Surrogate-model predictions

surrogate r2SCAN+rVV10 gives tetragonal RbAlF₄(111) covered by body-centered cubic W(100) (remark: this method failed a lab check: work of separation) a work of separation W_sep of 0.91 J m-2.
surrogate r2SCAN+rVV10 gives the MoSi-terminated A15-structured Mo₃Si(001)–Pd(111) interface (remark: this method has passed no lab check, and failed one on pairs that react) a work of separation W_sep of 4.56 J m-2.